Ti2Pd3/gallium arsenide (001) interface by ML-r2SCAN with HSE06 band edges (remark: this method failed a lab check) => barrier height Φ_Bn 0.60 eV
molybdenum/diamond(111) interface by ML-r2SCAN with HSE06 band edges (remark: this method failed a lab check) => barrier height Φ_Bn 4.26 eV
Sc3CoC4 on 4H-SiC(000-1) by ML-r2SCAN with HSE06 band edges (remark: this method failed a lab check) => barrier height Φ_Bn 1.09 eV
zirconium carbide/silicon(001) interface by ML-r2SCAN with HSE06 band edges (remark: this method failed a lab check) => barrier height Φ_Bn 0.34 eV
zirconium carbide/zinc oxide (10-10) interface by ML-r2SCAN with HSE06 band edges (remark: this method failed a lab check) => barrier height Φ_Bn -0.13 eV
YCu2/indium arsenide (110) interface by ML-r2SCAN with HSE06 band edges (remark: this method failed a lab check) => barrier height Φ_Bn -0.57 eV
ScAu on Ge(111) by ML-r2SCAN with HSE06 band edges (remark: this method failed a lab check) => barrier height Φ_Bn 0.30 eV
rhodium ditelluride/InGaP2(001) interface by ML-r2SCAN with HSE06 band edges (remark: this method failed a lab check) => barrier height Φ_Bn 1.04 eV
Zr2Ag/β-Ga2O3(-201) interface by ML-r2SCAN with HSE06 band edges (remark: this method failed a lab check) => barrier height Φ_Bn -0.28 eV
zirconium trialuminide/diamond(111) interface by ML-r2SCAN with HSE06 band edges (remark: this method failed a lab check) => barrier height Φ_Bn 4.19 eV
lanthanum monotelluride/zinc sulfide (001) interface by ML-r2SCAN with HSE06 band edges (remark: this method failed a lab check) => barrier height Φ_Bn 0.87 eV
Ti5Si3 on AlN(000-1) by ML-r2SCAN with HSE06 band edges (remark: this method failed a lab check) => barrier height Φ_Bn 2.50 eV
ZrCr2/silicon(110) interface, with interfacial O by ML-r2SCAN with HSE06 band edges (remark: this method failed a lab check) => barrier height Φ_Bn 0.38 eV
nickel disilicide/zinc oxide (000-1) interface by ML-r2SCAN with HSE06 band edges (remark: this method failed a lab check) => barrier height Φ_Bn -0.07 eV
Er5Ga3/AlGaN2(000-1) interface by ML-r2SCAN with HSE06 band edges (remark: this method failed a lab check; 4f levels left out) => barrier height Φ_Bn 1.54 eV
PdSb2 on Ge(001) by ML-r2SCAN with HSE06 band edges (remark: this method failed a lab check) => barrier height Φ_Bn 0.69 eV